Estimates for ideal, clean interfaces

Q: What does ML-predicted r²SCAN+rVV10 give for Pbca ZnAs(010) on P-3m1 Sm2O2S(01-11)?
A: The separation work is 0.6 J/m².

Task: estimate the ML-predicted r²SCAN+rVV10 result for tetragonal Na₂HgO₂(110) covered by cubic PrCd(111) (remark: this method failed a lab check: work of separation).
Answer: separation work 1.8 J/m²

Q: What does ML-predicted r²SCAN+rVV10 give for tetragonal Ta₂Ni(110) covered by hexagonal YCo₅(0001)?
A: The separation work is 5.6 J/m².

Task: estimate the ML-predicted r²SCAN+rVV10 result for Fd-3m HfW2(100) on Im-3m V(100).
Answer: separation work 5.1 J/m²

Task: estimate the ML-predicted r²SCAN+rVV10 result for orthorhombic Ca₂Si(001) covered by tetragonal CaGeN₂(110).
Answer: separation work 1.4 J/m²

Task: estimate the ML-predicted r²SCAN+rVV10 result for I4/mcm Mo5Si3(101) on Fm-3m Pd(111).
Answer: separation work 4.7 J/m²

Task: estimate the ML-predicted r²SCAN+rVV10 result for Immm Nb3B4(101) on Cmcm FeAl6(001).
Answer: separation work 3.7 J/m²

Q: What does ML-predicted r²SCAN+rVV10 give for cubic YPtSb(100) covered by cubic PdSb₂(100) (remark: this method failed a lab check: work of separation)?
A: The separation work is 1.7 J/m².

Q: What does ML-predicted r²SCAN+rVV10 give for hexagonal LaZn₅(101̄0) covered by hexagonal NbSi₂(0001)?
A: The separation work is 2.9 J/m².

Q: What does ML-predicted r²SCAN+rVV10 give for orthorhombic CuSbS₂(001) covered by monoclinic In₂Si₂O₇(010)?
A: The separation work is 0.9 J/m².

Task: estimate the ML-predicted r²SCAN+rVV10 result for Fm-3m Ag(110) on C2/c CaAl4O7(110) (remark: this method failed a lab check: work of separation).
Answer: separation work 1.1 J/m²

Task: estimate the ML-predicted r²SCAN+rVV10 result for P42/mnm ZnF2(100) on Cmce KO(111).
Answer: separation work 0.5 J/m²

Q: What does ML-predicted r²SCAN+rVV10 give for hexagonal V₂AlC(0001) covered by orthorhombic Ni₂Si(001)?
A: The separation work is 4.9 J/m².

Q: What does ML-predicted r²SCAN+rVV10 give for trigonal MgI₂(0001) covered by orthorhombic SrN₆(001)?
A: The separation work is 0.1 J/m².

Task: estimate the ML-predicted r²SCAN+rVV10 result for monoclinic InNbO₄(110) covered by cubic ErMg(110) (remark: this method failed a lab check: work of separation).
Answer: separation work 3.2 J/m²

Task: estimate the ML-predicted r²SCAN+rVV10 result for Pm-3n V3Sb(110) on Pm-3m LaSn3(110).
Answer: separation work 3.7 J/m²

Q: What does ML-predicted r²SCAN+rVV10 give for cubic ZnGa₂O₄(100) covered by hexagonal AgCoO₂(101̄0)?
A: The separation work is 1.1 J/m².

Task: estimate the ML-predicted r²SCAN+rVV10 result for P4/mbm V3B2(201) on Fm-3m Cu(110).
Answer: separation work 3.9 J/m²

Q: What does ML-predicted r²SCAN+rVV10 give for tetragonal Ba₂ZnN₂(101) covered by hexagonal MoP(101̄1) (remark: this method failed a lab check: work of separation)?
A: The separation work is 1.3 J/m².

Task: estimate the ML-predicted r²SCAN+rVV10 result for cubic Ca₃PN(100) covered by tetragonal BaNb₄O₆(001) (remark: this method failed a lab check: work of separation).
Answer: separation work 1.9 J/m²

Q: What does ML-predicted r²SCAN+rVV10 give for Pnma LaScO3(100) on F-43m BAs(110)?
A: The separation work is 1.3 J/m².

Q: What does ML-predicted r²SCAN+rVV10 give for rhombohedral NaInSe₂(011̄2) covered by orthorhombic Cu₃Al(100) (remark: this method failed a lab check: work of separation)?
A: The separation work is 0.8 J/m².

Task: estimate the ML-predicted r²SCAN+rVV10 result for hexagonal ScAl₃C₃(0001) covered by cubic AlAs(100).
Answer: separation work 2.8 J/m²

Q: What does ML-predicted r²SCAN+rVV10 give for monoclinic La₂Si₂O₇(011) covered by orthorhombic GdScO₃(100)?
A: The separation work is 1.1 J/m².

Task: estimate the ML-predicted r²SCAN+rVV10 result for cubic PbTe(100) covered by cubic ScSb(100) (remark: this method failed a lab check: work of separation).
Answer: separation work 0.5 J/m²

Task: estimate the ML-predicted r²SCAN+rVV10 result for TiO₂(100) (P4₂/mnm) covered by tetragonal BaNb₄O₆(001) (remark: this method failed a lab check: work of separation).
Answer: separation work 1.2 J/m²

Task: estimate the ML-predicted r²SCAN+rVV10 result for hexagonal CdSe(101̄0) covered by hexagonal TiB₂(101̄2) (remark: this method failed a lab check: work of separation).
Answer: separation work 1.8 J/m²

Task: estimate the ML-predicted r²SCAN+rVV10 result for tetragonal Ba₂CaWO₆(110) covered by cubic Pd(100) (remark: this method failed a lab check: work of separation).
Answer: separation work 1.3 J/m²

Task: estimate the ML-predicted r²SCAN+rVV10 result for cubic Pt(100) covered by cubic Ag(100).
Answer: separation work 3.8 J/m²

Q: What does ML-predicted r²SCAN+rVV10 give for cubic YB₆(111) covered by hexagonal WC(101̄0)?
A: The separation work is 3.4 J/m².

Q: What does ML-predicted r²SCAN+rVV10 give for cubic ThRh₃(110) covered by cubic NbN(100)?
A: The separation work is 3.2 J/m².

Task: estimate the ML-predicted r²SCAN+rVV10 result for cubic LaPd₃(110) covered by cubic Pt(111).
Answer: separation work 3.4 J/m²